Surrogate-model predictions

With ML-estimated r2SCAN+rVV10, we obtain for Pm-3m NbIr3(110) on Immm CsS(011) (remark: this method failed a lab check: work of separation) a work of separation per unit area of 1.56 J/m².
Calculations on tetragonal HfO2(100) on a tetragonal KrF2(101) substrate with ML-estimated r2SCAN+rVV10 yield a work of separation per unit area of 1.1 J/m².
Calculations on tetragonal FePt(100) on an orthorhombic BaAg2(011) substrate with ML-estimated r2SCAN+rVV10 yield a work of separation per unit area of 2 J/m².
Calculations on cubic Pt(110) on a monoclinic Ni3Sn4(20-1) substrate with ML-estimated r2SCAN+rVV10 yield a work of separation per unit area of 3.49 J/m².
With ML-estimated r2SCAN+rVV10, we obtain for hexagonal Tc(10-11) on a cubic Mo(110) substrate a work of separation per unit area of 5.58 J/m².
With ML-estimated r2SCAN+rVV10, we obtain for monoclinic TaSe3(001) on a tetragonal RuIn3(101) substrate (remark: this method failed a lab check: work of separation) a work of separation per unit area of 1.14 J/m².
With ML-estimated r2SCAN+rVV10, we obtain for the rock salt-structured LiCl(110)/V(110) interface (remark: this method failed a lab check: a work of adhesion's change between two substrates) an interface separation energy of 0.79 J/m².
With ML-estimated r2SCAN+rVV10, we obtain for orthorhombic ScGe(111) on a cubic LaMg3(111) substrate a work of separation per unit area of 1.68 J/m².